Calculated results with some random noise added

formula, symmetry, case, method, remark, result
β-Ga2O3, -, vacancy-Be pair (V_Ga–Be_Ga), approximate HSE, Be_Ga–v_Ga(+1) can rearrange into a lower defect; a lower state of Be_Ga–v_Ga(+1) may be missing; Be_Ga–v_Ga(0) can rearrange into a lower defect; Be_Ga–v_Ga can rearrange into a lower defect, transition level above valence band (+1/0) 1.66 eV
diamond cubic Si, Fd-3m, Te on Si's site next to Te on Si's site, approximate HSE, -, binding energy (positive if they attract) (Te_Si(0) + Te_Si(+1) → Te_Si–Te_Si(+1)) 1.36 eV
Ga1 N1, P6_3mc, "vacancy-assisted diffusion of substitutional B on Ga sites, wurtzite, charge state -3", approximate HSE, -, migration barrier (in all three dimensions) 1.72 eV
zincblende GaAs, F-43m, O-Ga pair (O_As–Ga_As), approximate HSE, at or just beyond a band edge in HSE06, transition level above valence band (+2/+1) -0.15 eV
monoclinic HfO2, P21/c, Sr on Hf's site next to Y on Hf's site, approximate HSE, the host may rearrange around Sr_Hf–Y_Hf(0); the host may rearrange around Sr_Hf(0), binding energy (positive if they attract) (between neutral defects) 0.52 eV
wurtzite AlN, P6_3mc, Si-Hf pair (Si_Al–Hf_Al), approximate HSE, -, transition level above valence band (+1/0) 4.93 eV
4H-SiC, -, complex formed by the C self-interstitial and Si-site vanadium, approximate HSE, -, transition level above valence band (+1/0) 1.01 eV
C-type Y2O3, -, Zr-Zr pair (Zr_Y–Zr_Y), approximate HSE, -, binding energy (positive if they attract) (Zr_Y(-1) + Zr_Y(-1) → Zr_Y–Zr_Y(-2)) -0.17 eV
Ga1 Sb1, F-43m, "Al_i diffusion, zinc-blende, charge state +1", approximate HSE, -, migration barrier (in all three dimensions) 1.81 eV
zincblende InP, F-43m, H-H pair (H_i–H_i), approximate HSE, -, transition level above valence band (+2/0) 0.06 eV
Ge, Fd-3m, "Be_i diffusion, diamond-cubic, charge state +2", approximate HSE, -, migration barrier (in all three dimensions) 0.04 eV
monoclinic ZrO2, P2_1/c, Y-Ge pair (Y_Zr–Ge_Zr), approximate HSE, -, binding energy (positive if they attract) (Ge_Zr(+1) + Y_Zr(-1) → Ge_Zr–Y_Zr(0)) 0.59 eV
rocksalt MgO, -, vacancy-Na pair (V_O–Na_Mg), approximate HSE, -, binding energy (positive if they attract) (Na_Mg(-1) + v_O(+2) → Na_Mg–v_O(+1)) 0.99 eV
ordered Hf0.5Zr0.5O2, Pc, "O-Si pair (O_i–Si_Hf), ordered alloy", approximate HSE, -, binding energy (positive if they attract) (Si_Hf(0) + O_i(-2) → Si_Hf–O_i(-2)) 1.08 eV
HfSiO4, I41/amd, vacancy of O next to interstitial H, approximate HSE, -, transition level above valence band (-1/-2) 6.14 eV
tungstenite (WS2), P6_3/mmc, vacancy-Re pair (V_S–Re_W), approximate HSE, the donor level of Re_W is probably too deep, binding energy (positive if they attract) (Re_W(+1) + v_S(0) → Re_W–v_S(+1)) -0.32 eV